Surrogate-model predictions

According to ML-r2SCAN+rVV10, CuZn(110) on Sc2Si2O7(110) (thortveitite structure) (remark: this method failed a lab check: a work of adhesion's change between two substrates) has a work of separation of 0.73 J/m². At the ML-r2SCAN+rVV10 level, a fcc Au (111)/cubic GaAs (111)B junction (remark: this method failed a lab check: work of separation) shows a work of separation of 1.79 J/m². At the ML-r2SCAN+rVV10 level, a hexagonal NdGa₂ (101̄1)/rutile IrO₂ (110) junction shows a work of separation of 3.61 J/m². According to ML-r2SCAN+rVV10, a fluorite CaF₂ (110)/half-Heusler TmNiSb (110) junction has a work of separation of 0.9 J/m². According to ML-r2SCAN+rVV10, a fcc Au (100)/cubic Co₂MnSi (111) junction has a work of separation of 3.18 J/m². At the ML-r2SCAN+rVV10 level, a hexagonal Tm (101̄0)/hexagonal WS₂ (0001) junction (remark: this method failed a lab check: work of separation) shows a work of separation of 1.7 J/m². According to ML-r2SCAN+rVV10, a cubic TiW (100) [bcc (100)]/hexagonal PtSb (101̄1) junction has a work of separation of 4.06 J/m². According to ML-r2SCAN+rVV10, a matlockite-type PbBrF (001)/monoclinic HfO₂ (101̄) junction has a work of separation of 0.52 J/m². According to ML-r2SCAN+rVV10, a β′-TaRu (101)/orthorhombic TiSi (001) junction has a work of separation of 3.68 J/m². According to ML-r2SCAN+rVV10, a rhombohedral Y₂C (0001)/fcc Ac (111) junction has a work of separation of 1.61 J/m². According to ML-r2SCAN+rVV10, an orthorhombic Y₄C₅ (010)/trigonal SrMg₂As₂ (0001) junction (remark: this method failed a lab check: work of separation) has a work of separation of 1.65 J/m². According to ML-r2SCAN+rVV10, a tetragonal TaO₂ (110)/orthorhombic NaAlF₄ (010) junction (remark: this method failed a lab check: work of separation) has a work of separation of 0.43 J/m². At the ML-r2SCAN+rVV10 level, a fcc Au (100)/fcc Ni (110) junction shows a work of separation of 3.29 J/m². According to ML-r2SCAN+rVV10, P63/mmc Ta2GaC(0001) on F-43m GaP(110) (remark: this method failed a lab check: work of separation) has a work of separation of 3.3 J/m². According to ML-r2SCAN+rVV10, a cubic ScPt (111)/tetragonal Ta₂Se (001) junction has a work of separation of 1.16 J/m². According to ML-r2SCAN+rVV10, a cubic Ge (110)/cubic Cu₃NbS₄ (110) junction has a work of separation of 1.05 J/m². At the ML-r2SCAN+rVV10 level, Fd-3m Fe3O4(100) on Pm-3m VTc(100) shows a work of separation of 4.38 J/m². According to ML-r2SCAN+rVV10, a pyrite-type PdAs₂ (100)/tetragonal InGaSb₂ (112) [zincblende (110)] junction (remark: this method failed a lab check: work of separation) has a work of separation of 1.09 J/m². At the ML-r2SCAN+rVV10 level, P-62m Pd2Si(0001) on Pm-3m SrTl(111) shows a work of separation of 2.06 J/m². According to ML-r2SCAN+rVV10, an orthorhombic CrB (010)/cubic InP (100) junction (remark: this method failed a lab check: work of separation) has a work of separation of 3.29 J/m². According to ML-r2SCAN+rVV10, R-3c Ti2O3(11-20) on Pmmn RuB2(001) has a work of separation of 3.09 J/m². According to ML-r2SCAN+rVV10, a tetragonal BaWO₄ (001)/cubic BaO (100) junction has a work of separation of 0.64 J/m². At the ML-r2SCAN+rVV10 level, a fluorite ThO₂ (110)/rhombohedral BiAlO₃ (112̄0) junction shows a work of separation of 1.58 J/m². According to ML-r2SCAN+rVV10, a hexagonal Co (101̄0)/AlB2-type ThNi₂ (101̄1) junction has a work of separation of 3.54 J/m². At the ML-r2SCAN+rVV10 level, Pm-3m TiRu(111) on Pmmn Cu3Al(001) shows a work of separation of 3.79 J/m². At the ML-r2SCAN+rVV10 level, a bcc Li (110)/cubic Ca (110) junction shows a work of separation of 1.01 J/m². At the ML-r2SCAN+rVV10 level, a bcc Li (111)/rhombohedral KSmS₂ (101̄4) junction (remark: this method failed a lab check: work of separation) shows a work of separation of 0.86 J/m². At the ML-r2SCAN+rVV10 level, P-3m1 CaMg2Bi2(0001) on R-3 SbI3(01-12) shows a work of separation of 0.56 J/m². According to ML-r2SCAN+rVV10, P63/mmc Ti3AlC2(0001) on P312 SrGeTeO6(0001) (remark: this method failed a lab check: work of separation) has a work of separation of 0.49 J/m². According to ML-r2SCAN+rVV10, a fcc Pd (110)/orthorhombic Cs₂S₃ (010) junction (remark: this method failed a lab check: work of separation) has a work of separation of 1.23 J/m². According to ML-r2SCAN+rVV10, a tetragonal CuAl₂ (211)/orthorhombic Bi₂O₂S (021) junction (remark: this method failed a lab check: work of separation) has a work of separation of 1.21 J/m². At the ML-r2SCAN+rVV10 level, Na (110) on top of C49-structured TiSi₂ (010) (remark: this method has passed no lab check, and failed one on pairs that react) shows a work of separation of 1.21 J/m².